Calculated results with some random noise added

Task: estimate the approximate r2SCAN result for copper interstitial migration in monoclinic hafnium oxide (HfO2) (space group P21/c, #14) (monoclinic, +2 charge state, unpaired electrons: 1).
Answer: energy barrier for three-dimensional migration 3.19 eV